{"compound": "junction between In0.25Ga0.75As0.6875P0.3125 and GaAs1−xPx (x = 0.25), coherently strained to (001)-oriented GaAs0.75P0.25", "method": "ML-HSE06 with spin–orbit coupling", "remark": "this method failed a lab check", "valence band offset (In0.25Ga0.75As0.6875P0.3125 relative to GaAs0.75P0.25) [eV]": 0.08}